ML estimates for possibly hypothetical materials (not first-principles results)

## Tl$_2$ScNpS$_4$ (P2/m)
ML-r2SCAN+rVV10 results
hole mass: 1.67 m_e

## SrAuScS$_3$ (R$\bar{3}$m), carriers: holes
ML-HSE06 with spin-orbit coupling where it matters, averaged at 300 K, over all directions results
mean hole mass in HSE06: 0.55 mₑ

## Na$_5$ScWCl$_{11}$ (Pc)
ML-r2SCAN+U+rVV10 results
hole mass: 12.7 m_e

## Na21MnMo7O14F17 (Cmmm)
ML-r2SCAN+U results
hole mass: 12.9 m_e

## Sc$_3$SbO$_7$ (Cmcm)
ML-r2SCAN results
hole mass: 1.47 m_e

## K$_6$RbTlF$_8$ (Amm2)
ML-r2SCAN results
hole mass: 2.01 m_e

## guanidinium tribromocadmate (C2/c)
ML-r2SCAN+rVV10 results
hole mass: 2.99 m_e

## LiMgZrIn$_2$NO$_5$ (P$\bar{3}$)
ML-r2SCAN+rVV10 results
hole mass: 2.87 m_e

## H$_{16}$C$_{19}$SN$_6$O$_3$ (C2/m)
ML-r2SCAN+rVV10 results
hole mass: 7.3 m_e

## InTi$_2$V$_2$S$_8$ (Imm2)
ML-r2SCAN results
hole mass: 5.0 m_e

## C$_7$H$_8$F$_2$Ca$_4$S (P$\bar{1}$)
ML-r2SCAN+rVV10 results
hole mass: 3.8 m_e

## Si$_9$H$_{22}$C$_3$Se (P2)
ML-r2SCAN+rVV10 results
hole mass: 5.5 m_e

## Cs$_2$CrRhF$_6$ (I$\bar{4}$2d)
ML-r2SCAN+U+rVV10 results
hole mass: 11.0 m_e

## Ca$_7$NbGe$_4$O$_{17}$F (Pc)
ML-r2SCAN results
hole mass: 13.8 m_e

## ordered Al$_{0.4}$In$_{0.4}$Ga$_{0.2}$P (Cmc2$_1$)
ML-HSE06 with spin-orbit coupling where it matters, averaged at 300 K, over all directions results
mean hole mass in HSE06: 0.63 mₑ

## Sr$_4$Pr$_2$ThGa$_2$N$_8$ (I222)
ML-r2SCAN results
hole mass: 1.40 m_e

## EuThO3Cl (C2/m)
ML-r2SCAN results
hole mass: 6.0 m_e

## Ti2RuO6 (P42nm)
ML-r2SCAN+U results
hole mass: 3.23 m_e

## Pd(ClO3)2 (Pbca)
ML-r2SCAN+rVV10 results
hole mass: 5.3 m_e

## Ba5Er2In2ZrO13 (P63/mmc)
ML-r2SCAN results
hole mass: 2.50 m_e

## Cu(BF$_4$)F (C2/c)
ML-r2SCAN results
hole mass: 15.3 m_e

## SrHgBr$_2$ (R$\bar{3}$m)
ML-r2SCAN+rVV10 results
hole mass: 1.74 m_e

## CaNa$_2$ZrF$_8$ (I$\bar{4}$)
ML-r2SCAN results
hole mass: 12.7 m_e

## ZnCoGeF$_6$ (P312)
ML-r2SCAN+U results
hole mass: 2.74 m_e